Estimates, from a fitted model

ML-estimated electron effective mass [free electron masses]:
InAs$_{0.55}$Sb$_{0.45}$ 0.0181
InZn$_3$AlO$_6$ 0.289
Cd1.15In1.62Fe0.08Sn0.15O4 0.239
In$_{0.51}$Ga$_{0.49}$N 0.120
Na3Sb5Ga2Hg3 0.147
AgBi5S8 (Fd-3m) 0.251
InSeBr 0.309
Ba$_2$BNbO$_6$ 1.17
Tl$_3$SbSe$_3$ 0.325
Nb$_3$NdSr$_2$O$_{11}$ 1.14
Cd1.45In1.1Sn0.27Ru0.18O4 0.279